Surrogate-model predictions

## cubic SrHg(100)/PuBr3-type DyCl3(021) interface
estimated r²SCAN+rVV10 results
remark: this method failed a lab check: work of separation
W_sep: 1.33 J m-2